Estimates for ideal, clean interfaces

## Pm-3m Pd3Sn(111) on Pnma YScO3(110)
ML-predicted r2SCAN+rVV10 results
remark: this method failed a lab check: work of separation
work of separation per unit area: 1.02 J/m²

## fcc Al (100) deposited on hexagonal TaSi₂ (0001)
ML-predicted r2SCAN+rVV10 results
work of separation per unit area: 2.96 J/m²

## cubic CoSi₂ (111) deposited on tetragonal TaO₂ (110)
ML-predicted r2SCAN+rVV10 results
work of separation per unit area: 1.54 J/m²

## Cmce Ga(111) on P63/mmc Ti(10-10)
ML-predicted r2SCAN+rVV10 results
work of separation per unit area: 3.51 J/m²

## Pm-3m Sc3InN(100) on Fm-3m PbSe(100)
ML-predicted r2SCAN+rVV10 results
remark: this method failed a lab check: work of separation
work of separation per unit area: 2.03 J/m²

## hexagonal Zr (0001) deposited on tetragonal W₅Si₃ (101)
ML-predicted r2SCAN+rVV10 results
work of separation per unit area: 4.39 J/m²

## AuCu3-type TmIn₃ (100) deposited on tetragonal ZrSiS (001)
ML-predicted r2SCAN+rVV10 results
work of separation per unit area: 1.13 J/m²

## B₂O₃ (01−11)–Rh (111) interface
ML-predicted r2SCAN+rVV10 results
remark: this method failed a lab check: a work of adhesion's change between two substrates
interface separation energy: 0.48 J/m²

## tetragonal Fe₂B (211) deposited on cubic ThN (100)
ML-predicted r2SCAN+rVV10 results
work of separation per unit area: 2.89 J/m²

## Immm V3B4(001) on P-421m BaTe3(100)
ML-predicted r2SCAN+rVV10 results
remark: this method failed a lab check: work of separation
work of separation per unit area: 2.68 J/m²

## tetragonal CoSn₂ (101) deposited on hcp Er (0001)
ML-predicted r2SCAN+rVV10 results
work of separation per unit area: 2.8 J/m²

## orthorhombic V₃B₄ (001) deposited on monoclinic Ni₃Sn₄ (001)
ML-predicted r2SCAN+rVV10 results
work of separation per unit area: 3.21 J/m²

## hexagonal Ho (10-10) deposited on tetragonal V₅Si₃ (110)
ML-predicted r2SCAN+rVV10 results
work of separation per unit area: 3.58 J/m²

## Pmmn Cu3Ge(001) on P-3m1 HfTe2(0001)
ML-predicted r2SCAN+rVV10 results
work of separation per unit area: 0.76 J/m²

## AlB2-type YSi₂ (11-20) deposited on orthorhombic Rb₂PtS₂ (011)
ML-predicted r2SCAN+rVV10 results
remark: this method failed a lab check: work of separation
work of separation per unit area: 0.4 J/m²

## Ta-terminated TaB₂ (0001)–Ba (110) interface
ML-predicted r2SCAN+rVV10 results
remark: this method has passed no lab check, and failed one on pairs that react
interface separation energy: 1.75 J/m²

## rhombohedral Ni₃C (11-23) deposited on orthorhombic HfSi₂ (001)
ML-predicted r2SCAN+rVV10 results
work of separation per unit area: 3.91 J/m²

## cubic ThN (100) deposited on hexagonal Re (0001)
ML-predicted r2SCAN+rVV10 results
work of separation per unit area: 2.92 J/m²

## bcc V (110) deposited on rhombohedral AgScO₂ (0001)
ML-predicted r2SCAN+rVV10 results
remark: this method failed a lab check: work of separation
work of separation per unit area: 2.19 J/m²

## rutile RuO₂ (100) deposited on trigonal PtS₂ (0001)
ML-predicted r2SCAN+rVV10 results
remark: this method failed a lab check: work of separation
work of separation per unit area: 0.39 J/m²

## P63mc MoN(10-10) on Pnma GdScO3(100)
ML-predicted r2SCAN+rVV10 results
remark: this method failed a lab check: work of separation
work of separation per unit area: 1.97 J/m²

## rhombohedral Y₂C (0001) deposited on tetragonal Hf₂Si (101)
ML-predicted r2SCAN+rVV10 results
work of separation per unit area: 2.39 J/m²

## α-B₆O (01-12) deposited on monoclinic AlGa₃N₄ (010) [wurtzite (11-20)]
ML-predicted r2SCAN+rVV10 results
work of separation per unit area: 3.14 J/m²

## P4/nmm SmSF(001) on P4/nmm LaOF(001)
ML-predicted r2SCAN+rVV10 results
work of separation per unit area: 1.56 J/m²

## CeO₂ (111)–Cu (001) interface
ML-predicted r2SCAN+rVV10 results
remark: this method failed a lab check: a work of adhesion's change between two substrates
interface separation energy: 1.46 J/m²

## cubic LaP (100) deposited on trigonal CaMg₂N₂ (0001)
ML-predicted r2SCAN+rVV10 results
work of separation per unit area: 0.89 J/m²

## Cu(001) on NbB(111) (CrB structure)
ML-predicted r2SCAN+rVV10 results
remark: this method has passed no lab check, and failed one on pairs that react
interface separation energy: 3.4 J/m²

## C15 YRh₂ (110) deposited on cubic Rb₂PbCl₆ (110)
ML-predicted r2SCAN+rVV10 results
remark: this method failed a lab check: work of separation
work of separation per unit area: 2.5 J/m²

## 1T-PtTe₂ (0001) deposited on hexagonal SrPd₅ (0001)
ML-predicted r2SCAN+rVV10 results
work of separation per unit area: 1.95 J/m²

## rutile RuO₂ (110) deposited on fcc Au (110)
ML-predicted r2SCAN+rVV10 results
work of separation per unit area: 1.41 J/m²

## tetragonal WB (001) deposited on scheelite-type ZrGeO₄ (001)
ML-predicted r2SCAN+rVV10 results
remark: this method failed a lab check: work of separation
work of separation per unit area: 1.18 J/m²

## hexagonal Cd (10-10) deposited on hexagonal K₃Sb (10-10)
ML-predicted r2SCAN+rVV10 results
remark: this method failed a lab check: work of separation
work of separation per unit area: 0.53 J/m²